Calculated results with some random noise added

- monoclinic HfO2, In occupying one Hf site immediately neighbouring Cu at an interstitial site: approximate HSE06 binding energy (positive if they attract) (between neutral defects) 4.92 eV
- wurtzite GaN (P63mc), F_N substitution paired with substitutional scandium on the gallium sublattice: approximate HSE06 charge-conserving binding energy for F_N(+2) + Sc_Ga(0) → F_N–Sc_Ga(+2) 0.17 eV
- α-Al2O3, Ca on Al's site next to a vacancy of O: approximate HSE06 Fermi-level-dependent binding energy at the valence band's top 0.6 eV
- 4H-SiC, nearest-neighbour configuration of Al occupying one Si site and a vacancy on the C sublattice: approximate HSE06 pair binding energy at total charge 0 0.63 eV